Estimated by a model fitted to DFT

When Hf_Si–V_Si pair with charge -2 in 3C-SiC is calculated with ML-predicted r2SCAN, the migration barrier is 4.11 eV.

We ran ML-predicted HSE06 on Sn on the Si sublattice directly beside the N vacancy in beta-Si3N4 (P63/m) (remark: shallow levels aren't counted) and found that its transition level above valence band (+1/0) is 2.56 eV.

We ran surrogate HSE06 on the nearest-neighbour configuration of the N interstitial and the Te-on-O substitution in α-Al2O3 (remark: shallow levels aren't counted) and found that its 0/-1 transition level relative to the CBM (downward) is 4.27 eV.

We ran estimated HSE06 on La on W's site next to Re on W's site in 2H-WSe2 (P63/mmc) (remark: shallow levels aren't counted) and found that its 0/-1 transition level relative to the CBM (downward) is 0.85 eV.

When the I_O-In_Hf complex in o-HfO2 (Pca21) is calculated with ML-predicted HSE06 (remark: shallow levels aren't counted), the +4/+2 level relative to the VBM is 0.75 eV.

We ran surrogate HSE06 on a single Mo atom replacing Ga immediately neighbouring Li occupying one Ga site in wurtzite GaN (remark: shallow levels aren't counted) and found that its 0/-1 charge-state transition energy above the VBM is 2.44 eV.

When substitutional Li on the Y site directly beside interstitial Cu in bixbyite Y2O3 is calculated with ML-HSE06, the binding energy (positive if they attract) (Li_Y(-2) + Cu_i(+2) → Li_Y–Cu_i(0)) is 2.3 eV.

When substitutional O on the N sublattice diffusing with a N vacancy, q = +4 in AlN (wurtzite) is calculated with ML-estimated r2SCAN, the migration barrier is 2.5 eV.

We ran ML-predicted HSE06 on a K interstitial beside substitutional F on the O sublattice in rutile GeO2 (P42/mnm) (remark: shallow levels aren't counted) and found that its ε(+2/0) referenced to the valence band edge is 3.64 eV.

We ran ML-predicted r2SCAN on the interstitial Br atom with charge +3 in WS2 (P63/mmc) (bulk 2H) and found that its hopping barrier for long-range diffusion is 1.02 eV.

We ran surrogate HSE06 on a single Ta atom replacing Hf and P on the Hf sublattice on neighbouring sites in HfSiO4 (I41/amd) (remark: shallow levels aren't counted) and found that its transition level above valence band (+2/0) is 4.13 eV.

When the Mg_Ga-O_i pair in CuAu-I ordered InGaAs2 (P-4m2) (an ordered alloy) is calculated with ML-estimated HSE06, the Fermi-level-dependent binding energy at the valence band's top is 0.26 eV.

When the interstitial Co atom [0] in BN (hexagonal) is calculated with ML-predicted HSE06, the diffusion barrier is 0.15 eV.

We ran ML-predicted HSE06 on a complex of a Mg_Zr substitution and a P_Hf substitution in HfZrO4 (Pc) (an ordered alloy) and found that its binding energy (positive if they attract) (between neutral defects) is 4.07 eV.

We ran ML-HSE06 on a complex of Be replacing a Si atom and O on the N site in sinoite (Si2N2O) and found that its energy gain upon Be_Si(-1) + O_N(+1) → Be_Si–O_N(0) is 2.05 eV.

When an extra N atom between lattice sites directly beside the F interstitial in cubic diamond (C) is calculated with estimated HSE06, the fixed-charge binding energy for F_i(-1) + N_i(+1) → F_i–N_i(0) is 2.8 eV.